Estimates for ideal, clean interfaces

[ML-r2SCAN+rVV10] NdGa₂ (0001) (P6/mmm)/Ag₂BaS₂ (0001) (P3̄m1) stack (remark: this method failed a lab check: work of separation): work of separation = 1.95 J/m²
[ML-r2SCAN+rVV10] CaO (100) (Fm3̄m)/B₆O (011̄2) (R3̄m) stack: work of separation = 1.08 J/m²
[ML-r2SCAN+rVV10] NiB (110) (Cmcm)/AlInP₂ (001) (P4̄m2) [zincblende (100)] stack (remark: this method failed a lab check: work of separation): work of separation = 1.89 J/m²
[ML-r2SCAN+rVV10] Cu (100) (Fm3̄m)/InF₃ (112̄0) (R3̄c) stack (remark: this method failed a lab check: work of separation): work of separation = 1.37 J/m²
[ML-r2SCAN+rVV10] P-31m Ta2N(0001) on Fd-3m ZrW2(111): work of separation = 7.05 J/m²
[ML-r2SCAN+rVV10] MnF₂ (100) (P4₂/mnm)/Sr₂Ta₂O₇ (010) (Cmcm) stack: work of separation = 0.53 J/m²
[ML-r2SCAN+rVV10] SiTe₂ (011̄1) (P3̄m1)/CaAg (010) (Cmcm) stack: work of separation = 1.71 J/m²
[ML-r2SCAN+rVV10] AuZn (110) (Pm3̄m)/MoTe₂ (001) (P2₁/m) stack: work of separation = 0.65 J/m²
[ML-r2SCAN+rVV10] MnSb (101̄0) (P6₃/mmc)/ZrRh₃ (110) (Pm3̄m) stack: work of separation = 3.41 J/m²
[ML-r2SCAN+rVV10] W (111) (Im3̄m)/NaMgF₃ (010) (Pnma) stack (remark: this method failed a lab check: work of separation): work of separation = 0.96 J/m²
[ML-r2SCAN+rVV10] V₃Sb (111) (Pm3̄n)/SrUO₄ (011̄2) (R3̄m) stack (remark: this method failed a lab check: work of separation): work of separation = 3.18 J/m²
[ML-r2SCAN+rVV10] WC (112̄0) (P6̄m2)/Co (101̄1) (P6₃/mmc) stack: work of separation = 4.42 J/m²
[ML-r2SCAN+rVV10] VTc (100) (Pm3̄m)/MoB₂ (101̄4) (R3̄m) stack: work of separation = 4.61 J/m²
[ML-r2SCAN+rVV10] La (001) bonded to rutile-structured TiO₂ (110) (remark: this method failed a lab check: a work of adhesion's change between two substrates): work of separation = 2.45 J/m²
[ML-r2SCAN+rVV10] WO₃ (001) (P4/nmm)/Rb₂TeCl₆ (100) (Fm3̄m) stack: work of separation = 0.19 J/m²
[ML-r2SCAN+rVV10] PrPt₂ (110) (Fd3̄m)/WB₂ (0001) (P6₃/mmc) stack: work of separation = 4.01 J/m²
[ML-r2SCAN+rVV10] Mo (100) (Im3̄m)/Ba₂ZnAs₂ (010) (Ibam) stack (remark: this method failed a lab check: work of separation): work of separation = 1.46 J/m²
[ML-r2SCAN+rVV10] SnS₂ (0001) (P3̄m1)/CuBSe₂ (110) (I4̄2d) stack: work of separation = 0.21 J/m²
[ML-r2SCAN+rVV10] Co₂FeGa (111) (Fm3̄m)/YGe (111) (Cmcm) stack: work of separation = 3.29 J/m²
[ML-r2SCAN+rVV10] CrB (010) (Cmcm)/AgInO₂ (011̄2) (R3̄m) stack (remark: this method failed a lab check: work of separation): work of separation = 2.29 J/m²
[ML-r2SCAN+rVV10] P63/mmc Hf(10-11) on Im-3m Mo(111): work of separation = 4.31 J/m²
[ML-r2SCAN+rVV10] Fm-3m Pt(100) on Pmmn RuB2(110): work of separation = 4.84 J/m²
[ML-r2SCAN+rVV10] Ni₂In₃ (0001) (P3̄m1)/TiTc (110) (Pm3̄m) stack: work of separation = 2.75 J/m²
[ML-r2SCAN+rVV10] Ti₄O₅ (100) (I4/m)/ScVO₄ (100) (I4₁/amd) stack (remark: this method failed a lab check: work of separation): work of separation = 2.14 J/m²